Properties predicted by machine learning for possibly hypothetical materials (not calculations):

Ba$_{3}$BN$_{3}$ in P4/mmm, V$_\text{Ba}$ center / ML-HSE06 (remark: further charges may be stable) / (0/−1) defect level above the top of the valence band 0.10 eV
C$_{5}$H$_{5}$AgBrN$_{3}$O$_{3}$ in P2$_{1}$2$_{1}$2, V$_\text{N}$ center / ML-HSE06 (remark: further charges may be stable) / (0/−1) defect level above the top of the valence band 2.34 eV
MgZn$_{3}$S$_{4}$ in P$\bar{4}$3m, Nd$_\text{Zn}$ center / ML-r²SCAN with HSE06 band edges (remark: further charges may be stable; 4f levels left out) / (0/−1) defect level above the top of the valence band 3.51 eV
LiSbF$_{6}$ in R$\bar{3}$, S$_\text{F}$ center / ML-r²SCAN with HSE06 band edges (remark: further charges may be stable) / (0/−1) defect level above the top of the valence band 6.01 eV
AlMo$_{4}$Se$_{8}$ in F$\bar{4}$3m, V$_\text{Se}$ center / ML-r²SCAN with HSE06 band edges (remark: further charges may be stable) / (0/−1) defect level above the top of the valence band 0.93 eV
Li2CN2 in I4/mmm, Zn on Li's site / ML-HSE06 (remark: further charges may be stable) / (0/−1) defect level above the top of the valence band 3.94 eV
Sr$_{4}$CaO$_{5}$ in I4/m, N$_\text{O}$ center / ML-HSE06 (remark: further charges may be stable) / (0/−1) defect level above the top of the valence band 2.56 eV
CdGa2Se4 in R3, Se on Ga's site / ML-r²SCAN with HSE06 band edges (remark: further charges may be stable) / (0/−1) defect level above the top of the valence band 1.24 eV
MgSnO$_{3}$ in R3c, N$_\text{O}$ center / ML-HSE06 (remark: further charges may be stable) / (0/−1) defect level above the top of the valence band 2.82 eV
RuSbTe in P2$_{1}$/c, N$_\text{Te}$ center / ML-HSE06 (remark: further charges may be stable) / (0/−1) defect level above the top of the valence band 0.59 eV
Sr$_{3}$In$_{2}$Si$_{3}$O$_{12}$ in Ia$\bar{3}$d, Sr$_\text{In}$ center / ML-r²SCAN with HSE06 band edges (remark: further charges may be stable) / (0/−1) defect level above the top of the valence band 1.42 eV
Br$_{2}$O$_{5}$ in P2$_{1}$/c, Se$_\text{Br}$ center / ML-HSE06 (remark: further charges may be stable) / (0/−1) defect level above the top of the valence band 2.43 eV
BeZnGe$_{2}$As$_{4}$ in I$\bar{4}$, Li$_\text{Be}$ center / ML-r²SCAN with HSE06 band edges (remark: further charges may be stable) / (0/−1) defect level above the top of the valence band 0.02 eV
Ba$_{2}$Sn$_{3}$O$_{8}$ in C2/m, N$_\text{O}$ center / ML-r²SCAN with HSE06 band edges (remark: further charges may be stable) / (0/−1) defect level above the top of the valence band 1.97 eV
CuAlGeS$_{4}$ in I$\bar{4}$, I$_\text{S}$ center / ML-HSE06 (remark: further charges may be stable) / (0/−1) defect level above the top of the valence band 2.05 eV
Li$_{3}$NbO$_{4}$ in C2/c, V$_\text{O}$ center / ML-HSE06 (remark: further charges may be stable) / (0/−1) defect level above the top of the valence band 4.81 eV